Neural-network predictions for possibly hypothetical materials (not calculations).

With ML-r²SCAN+rVV10 shifted to the HSE06 gap, we obtain for C<sub>8</sub>H<sub>16</sub>SrN<sub>4</sub>O<sub>9</sub>S<sub>2</sub> (P-1) a static index of refraction (electronic only) of 1.74.

With ML-r²SCAN shifted to the HSE06 gap, we obtain for Li<sub>4</sub>VCdF<sub>12</sub> (Pnnm) a static index of refraction (electronic only) of 1.63.